# ML estimates for possibly hypothetical materials

ML-r²SCAN+rVV10 with HSE06 band edges run on BaHgTe2 (Pnma), interstitial Hg, in the growth that favours it most (remark: further charges may be stable) finished: defect formation energy at mid-gap = 0.9 eV
ML-r²SCAN with HSE06 band edges run on scandia (C2/m, monoclinic), calcium substituting for oxygen (Ca_O), at the defect's most favorable μ limit (remark: further charges may be stable) finished: defect formation energy at mid-gap = 1.4 eV
ML-r²SCAN with HSE06 band edges run on B5IMg8N10 (Imma, orthorhombic), silicon substituting for boron (Si_B), at the defect's most favorable μ limit (remark: further charges may be stable) finished: defect formation energy at mid-gap = 2.8 eV
ML-r²SCAN with HSE06 band edges run on As2Mo2O11 (C2/m, monoclinic), rhodium substituting for oxygen (Rh_O), at the defect's most favorable μ limit (remark: further charges may be stable) finished: defect formation energy at mid-gap = 2.9 eV
an ML model of the study of a defect (r²SCAN+rVV10, against HSE06's band edges) run on Cu2GeSeTe3Zn (Cm, monoclinic), hydrogen interstitial (H_i) (remark: further charges may be stable) finished: E_f(defect) at E_F = (E_V + E_C)/2 for the most favorable chemical potentials = 1.7 eV
ML-r²SCAN+rVV10 with HSE06 band edges run on zinc beryllium tin arsenide (ZnBeSn2As4) (I-4, tetragonal), indium substituting for tin (In_Sn), at the defect's most favorable μ limit (remark: further charges may be stable) finished: defect formation energy at mid-gap = 0.0 eV
ML-r²SCAN with HSE06 band edges run on yttrium aluminum nitride (YAl3N4) (Cm, monoclinic), silver interstitial (Ag_i), at the defect's most favorable μ limit (remark: further charges may be stable) finished: defect formation energy at mid-gap = 3.3 eV
ML-r²SCAN with HSE06 band edges run on strontium niobium nitride (Sr2NbN3) (C2/c, monoclinic), carbon substituting for nitrogen (C_N), at the defect's most favorable μ limit (remark: further charges may be stable) finished: defect formation energy at mid-gap = 1.2 eV
ML-r²SCAN with HSE06 band edges run on iron arsenide (FeAs4) (C2221, orthorhombic), carbon substituting for arsenic (C_As), at the defect's most favorable μ limit (remark: further charges may be stable) finished: defect formation energy at mid-gap = 3.0 eV
ML-r²SCAN with HSE06 band edges run on scandium phosphate (Cmcm, orthorhombic), vanadium substituting for scandium, at the defect's most favorable μ limit (remark: further charges may be stable) finished: defect formation energy at mid-gap = 0.3 eV
ML-r²SCAN with HSE06 band edges run on chalcopyrite magnesium germanium arsenide, silicon substituting for arsenic (Si_As), at the defect's most favorable μ limit (remark: further charges may be stable) finished: defect formation energy at mid-gap = 1.7 eV
ML-r²SCAN+rVV10 with HSE06 band edges run on vanadium(V) oxide (Pmmn, orthorhombic), silicon substituting for vanadium (Si_V), at the defect's most favorable μ limit (remark: further charges may be stable) finished: defect formation energy at mid-gap = 2.4 eV
ML-r²SCAN with HSE06 band edges run on RaPd(IO3)4 (P1), S on I's site, in the growth that favours it most (remark: further charges may be stable) finished: defect formation energy at mid-gap = 0.9 eV
ML-r²SCAN with HSE06 band edges run on B3Na3O3Si2 (P1, triclinic), niobium interstitial (Nb_i), at the defect's most favorable μ limit (remark: further charges may be stable) finished: defect formation energy at mid-gap = 5.1 eV
ML-r²SCAN with HSE06 band edges run on zinc oxide (P63mc, hexagonal), manganese substituting for zinc (Mn_Zn), at the defect's most favorable μ limit (remark: further charges may be stable) finished: defect formation energy at mid-gap = -0.2 eV
ML-r²SCAN+rVV10 with HSE06 band edges run on Ca-Mg-Bi compound CaMg2Bi2 (P-3m1, trigonal), manganese substituting for magnesium (Mn_Mg), at the defect's most favorable μ limit (remark: further charges may be stable) finished: defect formation energy at mid-gap = 0.2 eV